Surrogate-model predictions for possibly hypothetical materials (not first-principles results).

Calculations on a-SiO₂–B₂O₃–La₂O₃ (85.1 mol% SiO₂, 12.1 mol% B₂O₃, 2.9 mol% La₂O₃) with ML-r2SCAN+rVV10 (remark: a learned potential made the glass) yield a mass density (ρ) of 2.36 g/cc.
Calculations on As3 Fe4 Ge1 Ti2 (Fm3̄m) with ML-DFT-r2SCAN yield an enthalpy of formation of -0.26 eV atom⁻¹.
Calculations on CuSe2 on CdZnTe2(001) with ML-DFT-r2SCAN yield an interfacial energy γ of 0.19 J/m².
With ML-DFT-HSE06, we obtain for an oxygen vacancy (VO) in In1 O5 Pb2 Sc1 (P1) (remark: further charges may be stable) a trap level Et − Ev (0/+) of 2.22 eV.
With ML-r2SCAN+rVV10, we obtain for amorphous Zn63W37 oxide (remark: a learned potential made the glass) a tensile modulus of 56 GPa.
Calculations on Gd1 Lu1 O4 (Cm) with ML-DFT-HSE06 yield a predicted band gap of 5.68 eV.
With ML-r2SCAN with HSE06 band edges, we obtain for the InGaAs₂ (110)/YIn₃ interface (remark: this method failed a lab check) an n-type Schottky barrier height of -0.19 eV.
With ML-DFT-r2SCAN, we obtain for Ge2 Ti5(510) (C2/c) a specific surface energy of 1.89 J/m².
With ML-r2SCAN+rVV10, we obtain for Br2 I6 P1 Pa1 Rh1 Yb1 (Cc) an electron effective mass m* of 14.0 m_0.
Calculations on Cu1 F14 K3 Rh1 Ru1 (C2) with ML-DFT-r2SCAN yield a modulus of elasticity in shear of 12.7 GPa.
Calculations on a Si₀.₇₅Ge₀.₁₂₅Sn₀.₁₂₅/SiGe (Ge content 46.875%) heterostructure on a (110) GaP substrate with ML-HSE06 + SOC (remark: this method failed a lab check) yield a conduction band offset Ec(Si₀.₅₃₁₂₅Ge₀.₄₆₈₇₅) − Ec(Si₀.₇₅Ge₀.₁₂₅Sn₀.₁₂₅) of 0.34 eV.
Calculations on Ir2 Si1 Te15 Y15 (C2/m) with ML-r2SCAN+rVV10 yield a compression modulus of 57 GPa.
Calculations on AlSc2Os (Fm-3m) with ML-DFT-r2SCAN yield an enthalpy of formation of -0.51 eV atom⁻¹.
Calculations on NiH₂₀C₈N₅O₈ (P3) with ML-r2SCAN+rVV10 yield an electron effective mass m* of 23.3 m_0.
With ML-r2SCAN+U on a learned potential's paths, we obtain for oxygen vacancy hopping in Mn1 O5 Se1 (C2/c) (ion charge: 2, path: the easiest) a migration energy of 0.94 eV.
With ML-r2SCAN+rVV10 with HSE06 band edges, we obtain for P42/mnm TiO2(110) on P21/c As2Se3(010) a valence band offset Ev(TiO₂) − Ev(As₂Se₃) of -2.32 eV.
Calculations on a CdSnP₂ (100) (I4̄2d)/In₅Cl₉ (011̄2) (R3̄c) stack with ML-r2SCAN+rVV10 (remark: this method failed a lab check) yield a work of interfacial separation of 0.37 J/m².
Calculations on P21/m MoTe2(001) on P63mc CdSe(11-20) with ML-r2SCAN+rVV10 with HSE06 band edges (remark: this method failed a lab check) yield an n-type Schottky barrier height of 0.26 eV.
With ML-DFT-r2SCAN, we obtain for amorphous Zr41Nb26P21Si12 (remark: a learned potential made the glass) a mass density (ρ) of 6.40 g/cc.
With ML-r2SCAN+rVV10, we obtain for Cs2SmCl5 (Pnma) (remark: 4f levels left out) a predicted band gap of 5.18 eV.
With ML-r2SCAN+rVV10, we obtain for bilayer Nb2AgSe4 (remark: this method failed a lab check) an interlayer separation energy of 0.413 J/m².
With ML-DFT (LDA), we obtain for Ba6 Rh5(101̄0) (P3̄1m) a specific surface energy of 0.55 J/m².
Calculations on Au3 Cu2 Mg1 Pa2 Zn1 (Pmma) with ML-DFT-r2SCAN yield a compression modulus of 114 GPa.
Calculations on Mg2 O8 Se3 (C2/c) with ML-DFT-r2SCAN yield a mh of 6.2 m_0.
With ML-DFT-r2SCAN, we obtain for Ir4 Nd3 Sb2 Sn2(001) (I4̄2m) a work function of 3.64 eV.
With ML-r2SCAN+rVV10, we obtain for Bi24CuSb7Te48 (Cm) (at 300 K) a lattice thermal conductivity κ_pure of isotopically pure material of 0.64 W/(m K).
Calculations on Ag1 Dy2 F16 La2 Tl1 (I4̄) with ML-r2SCAN+U (remark: 4f levels left out) yield a predicted band gap of 1.89 eV.
Calculations on Ca5 P1 Sb3(0001) (P6₃/mcm) with ML-DFT-r2SCAN yield a work function of 2.69 eV.
Calculations on Cd (0001) on SiO₂ (101) (α-cristobalite structure) with ML-r2SCAN+rVV10 with HSE06 band edges yield an n-type Schottky barrier height of 3.33 eV.
With ML-r2SCAN+rVV10, we obtain for Al2 Ge1 I8 (C2/m) a mh of 2.10 m_0.
Calculations on the (10-10) surface of Sc4ZrZn (R3c) with ML-r2SCAN+rVV10 yield a work function of 3.43 eV.
With ML-r2SCAN+rVV10, we obtain for Br6 K1 Mn1 Sc1 (P3̄1c) a mh of 9.5 m_0.